Provenance: each value below was estimated by a machine-learned model emulating the named method, and none was calculated or measured. Some random noise has been added.

Applied to an extra S atom between lattice sites at the interface of Y3Si5 (AlB2 type with ordered vacancies) on SiGe(001) (remark: an idealized interface), ML-r2SCAN meta-GGA gives the best-site segregation energy as -3.0 eV.
Checked the ML-HSE06 hybrid DFT Eb (neutral pair from neutral constituents, positive if bound) for the Mn-Pt pair (Mn_i–Pt_C) in C (Fd-3m) and got about 4.0 eV.
The value we adopt for the ML-HSE06 hybrid DFT binding energy (positive if they attract) (between neutral defects) of Mn on Ge's site next to interstitial Ag in zinc-blende SiGe (F-43m, an ordered alloy) is about 1.8 eV.
The overall binding energy obtained with ML-HSE06 hybrid DFT for the Be2Sb2V complex in silicon (remark: all defects neutral) is 6.8 eV.
ML-HSE06 hybrid DFT | nitrogen at an interstitial site paired with chlorine at an interstitial site in germanium (Ge) | binding energy (positive if they attract) (between neutral defects) | 0.7 eV
For an interstitial O atom at the Si(111) face beneath a layer of Zr5Si3 (remark: an idealized interface), we find the ML-r2SCAN meta-GGA best-site segregation energy (interface minus semiconductor interior) to be -0.7 eV.
The value we adopt for the ML-r2SCAN meta-GGA relaxed work of separation (impurity left on the energetically preferred surface) of a layer of Cr(110) on a substrate of Ta-ended tungsten carbide-structured TaN(0001) with an amount of P equivalent to 0.17 ML sandwiched between them (remark: not checked against measurements) is 5.19 J m-2.
The ML-r2SCAN meta-GGA value of the segregation energy (negative when the best interface site is more stable than a site inside the semiconductor) for a single C atom replacing Ge at the interface of PtGe2 (CaCl2 type) on Ge(001) (remark: an idealized interface) is -0.2 eV.
At the ML-HSE06 hybrid DFT level, the binding energy for neutral defects (energy cost of separating the pair) for the Re$_\text{Si}$-Sr$_\text{Si}$ complex in diamond cubic silicon is 2.2 eV.
Turning to the Se_As–O_As complex in cubic BAs, the ML-HSE06 hybrid DFT E_bind for neutral pair from neutral constituents (positive if bound) amounts to about 1.58 eV.
